Predictions of a model fitted to DFT for materials that may not exist (not first-principles results):

crystal	space group	theory	result
Ba₆Al₁₁In₃P₆N₁₂	#5	ML-r2SCAN	hole polaron mass 1.88 m_e
YW₄Pt	#216	ML-r2SCAN	interband ε2 (3 eV) 20.9
TaVFe₅SiB₂	#26	ML-r2SCAN	wavelength (dip in reflectance) 491 nm
SrC₄O₄	#141	ML-r2SCAN	vibrational free energy (1000 K) -140 meV/atom
CoNi₉Cu₂	#123	ML-r2SCAN	spin polarisation at Fermi level -63 %
Ti₂Si₃Ni₃	#47	ML-r2SCAN	spin polarisation at Fermi level 2 %
SrZnMg₂F₈	#65	ML-r²SCAN+U shifted to the HSE06 gap	efficiency of an ideal solar cell 0.5 μm thick by direct absorption 0.0 %
LaAlO₃(101̄0) with a Tl(0001) overlayer	-	ML-r²SCAN+rVV10	spacing 2.30 Å
LaPu4Se8	R-3m	ML-r2SCAN	widest phonon gap 6 cm-1
Ca₂GeTe₃	#71	ML-r²SCAN+rVV10	distance to the next conduction band 0.67 eV
Sc₂Hf₄In₃C₃	#15	ML-r2SCAN	net moment 0.000 μB/atom
ScWN₃	#6	ML-r2SCAN	highest phonon frequency 973 cm-1